Properties predicted by machine learning for possibly hypothetical materials

## Dy2TiO5 (space group Pnma)
ML-hybrid DFT (HSE06) results
remark: 4f levels left out
estimated band gap E_g: 5.20 eV

## amorphous Si74Al14Ta12 oxide
ML-DFT (r2SCAN) results
remark: a learned potential made the glass
formation energy per atom (ΔE_f): -2.93 eV/atom

## CoZn4(101) slab (space group I4/m)
ML-DFT (r2SCAN) results
surface energy σ: 1.34 J/m²

## Rb3NaMo2O8 (space group P-3m1), Mg on Na's site, in the growth that favours it most
ML-r2SCAN with HSE06 band edges results
remark: further charges may be stable
defect formation energy E^f for a mid-gap Fermi level: -0.57 eV

## monoclinic B4C (010) on α-B6O (10-11)
ML-r2SCAN+rVV10 results
remark: this method failed a lab check
ideal work of separation (W_sep): 4.43 J/m²

## Li2HgSiTe4 (space group I-42m), temperature: 300
ML-DFT (r2SCAN) results
directionally averaged lattice thermal conductivity κ_l at 300 K for a monoisotopic composition (Peierls–Boltzmann equation, r2SCAN): 1.58 W/(m K)

## Os3Sn on amorphous Al2O3
ML-DFT (r2SCAN) results
remark: a learned potential made the glass
work of separation with slabs frozen at the interface geometry: 0.47 J/m²

## NbN (001)/Ir (111) interface
ML-r2SCAN+rVV10 results
remark: this method failed a lab check
separation work: 3.60 J/m²

## BiGaTiS5 (space group P2_12_12_1), Cl_{S} defect
ML-r2SCAN+rVV10 with HSE06 band edges results
remark: further charges may be stable
E(0/+1) - E_VBM: 1.40 eV

## TiSnTe6 (space group C2/m)
ML-DD-r2SCANH with spin-orbit coupling results
estimated band gap E_g: 0.49 eV

## film of TiZn2 on 3C-SiC (001)
ML-DFT (r2SCAN) results
γ_int: 1.74 J/m²

## Ru2B3 on GaN(10-10)
ML-r2SCAN with HSE06 band edges results
remark: this method failed a lab check
n-type Schottky barrier: 0.84 eV

## Re impurity in Ti at T = 800 K
ML-DFT (r2SCAN) results
Gibbs free energy of grain boundary segregation: -0.44 eV

## Gd4SnSe4 (space group C2/m), temperature: 300 K
ML-r2SCAN+rVV10 results
lattice contribution to thermal conductivity in the isotopically pure limit: 4.2 W/(m K)

## RbAsSe2(-211) slab (space group P-1)
ML-r2SCAN+rVV10 results
surface energy σ: 0.26 J/m²

## a-Ga6Si8Te8Se78 (at.%)
ML-r2SCAN+D3 results
remark: a learned potential made the glass
formation energy per atom (ΔE_f): -0.11 eV/atom